Machine-learned estimates follow: all values approximate what the named method would give, and none is a calculation or measurement. Some random noise has been added.

In the case of a defect pair in SiGe (F-43m) with a single Bi atom replacing Si next to one Sc atom in an interstitial position, the pair dissociation energy (energy needed to split the neutral pair into isolated neutral defects) from estimated HSE06 is 0.3 eV.
The interfacial work of separation obtained with estimated r2SCAN for the Mo(110)/ZrO2(101) (tetragonal zirconia structure) stack with O at a coverage of 0.20 ML between the layers (remark: not checked against measurements) is 1.4 J/m².
For reference, the estimated r2SCAN work of separation for the Nb(110)/Ta-ended TaN(0001) (tungsten carbide structure) interface with 13.5 atoms of H per square nanometre (remark: not checked against measurements) is about 2.9 J/m².
For a cluster of two N and two Ga substituted next to a vacancy in silicon (remark: all defects neutral), the total cluster binding energy expected from estimated HSE06 is 7.31 eV.
